Predictions of a model fitted to DFT for materials that may not exist

crystal, symmetry, case, theory, remark, result
SnAgCa, "P63mc, hexagonal", -, ML-r²SCAN, -, room-temperature resistivity 28.0 micro-ohm cm
glassy Si64N21H8O7 (2.096 g/cc), -, -, ML-r2SCAN+rVV10, a learned potential made the glass, formation energy per atom (E_form) -0.47 eV per atom
BiOI monolayer supported on IrO2(110), -, -, ML-r2SCAN+rVV10 with HSE06 band edges, this method failed a lab check, n-type barrier height 0.02 eV
AuSnAs, P213, "Sn and As on each other's sites, charge: 0", ML-r2SCAN+rVV10, -, formation energy of a close antisite pair 0.68 eV
"In0.5Ga0.5As/AlAs0.875P0.125, strained to GaAs0.75P0.25 (001)", -, -, ML-HSE06 with spin–orbit coupling, this method failed a lab check, conduction band step from In0.5Ga0.5As to AlAs0.875P0.125 0.32 eV
ZnO, "Cmcm, orthorhombic", (001) surface, ML-r²SCAN, -, VBM depth below vacuum 5.46 eV
Pnma Sb2S3(101) on F-43m BeSe(110), -, -, ML-r2SCAN+rVV10 with HSE06 band edges, -, valence band step from BeSe to Sb2S3 -0.33 eV
AlMgLiBr6, "P-62c, hexagonal", -, ML-r²SCAN, -, electronic dielectric constant 3.17
glassy 52.7Ta2O5-29HfO2-18.3SiO2 (mol%), -, -, ML-r2SCAN+rVV10, a learned potential made the glass, formation energy per atom (E_form) -3.13 eV per atom
Fe4MnMg3, "R-3m, rhombohedral", (01-18) surface, ML-r²SCAN, -, work function φ 3.81 eV
ScPt3(110) (Pm-3m) contact to BaZnOS(010) (Cmcm), -, -, ML-r2SCAN+rVV10 with HSE06 band edges, this method failed a lab check, n-type barrier height 1.06 eV
Cmc21 Sr2Nb2O7(010) on P21/c ZnAs2(100), -, -, ML-r2SCAN+rVV10 with HSE06 band edges, -, valence band step from ZnAs2 to Sr2Nb2O7 -3.68 eV